CuPd(110) on IrSi(010) (MnP structure); ML-r²SCAN+rVV10 (remark: this method failed a lab check); ideal work of separation (W_sep) 3.73 J/m²
CoAl(110) on a SrHfO3(001) (orthorhombic perovskite type) substrate; ML-r²SCAN+rVV10 (remark: this method failed a lab check); ideal work of separation (W_sep) 1.53 J/m²
Tl(0001) on a HfSiO4(100) (zircon type) substrate; ML-r²SCAN+rVV10 (remark: this method failed a lab check); ideal work of separation (W_sep) 0.47 J/m²
Pd(111) on a NbC(001) (rock salt type) substrate; ML-r²SCAN+rVV10 (remark: this method failed a lab check); ideal work of separation (W_sep) 3.15 J/m²
La(111) on RuB2(210) (ruthenium diboride structure); ML-r²SCAN+rVV10 (remark: this method failed a lab check); ideal work of separation (W_sep) 3.46 J/m²
Cu3Au(111) on a TiC(001) (rock salt type) substrate; ML-r²SCAN+rVV10 (remark: this method failed a lab check); ideal work of separation (W_sep) 2.29 J/m²
Cr(110) on a ReO3(110) (rhenium trioxide type) substrate; ML-r²SCAN+rVV10 (remark: this method failed a lab check); ideal work of separation (W_sep) 3.03 J/m²
Pb(111) on SnO2(101) (rutile structure); ML-r²SCAN+rVV10 (remark: this method failed a lab check); ideal work of separation (W_sep) 1.05 J/m²
In(101) on a CeO2(111) (fluorite type) substrate; ML-r²SCAN+rVV10 (remark: this method failed a lab check); ideal work of separation (W_sep) 0.89 J/m²
Ni(001) on NiSi2(111) (fluorite structure); ML-r²SCAN+rVV10 (remark: this method failed a lab check); ideal work of separation (W_sep) 4.01 J/m²
Fe(110) on a Pd2Si(11−21) (Fe2P type) substrate; ML-r²SCAN+rVV10 (remark: this method failed a lab check); ideal work of separation (W_sep) 3.80 J/m²
CuAu(101) on a LiNbO3(11−20) (lithium niobate type) substrate; ML-r²SCAN+rVV10 (remark: this method failed a lab check); ideal work of separation (W_sep) 0.78 J/m²